Estimated by a model fitted to DFT

- monoclinic HfO₂, Na substitutional on Hf complexed with a Si substitutional on Hf (NaHf–SiHf): ML-estimated DFT-HSE06 association energy (EF = Ev + Eg/2, isolated defects minus complex) 1.05 eV
- 4H-SiC [P6₃mc], Ga substitutional on C complexed with a P substitutional on Si (GaC–PSi): ML-estimated DFT-HSE06 (remark: shallow levels aren't counted) ε(+/0) − Ev 0.72 eV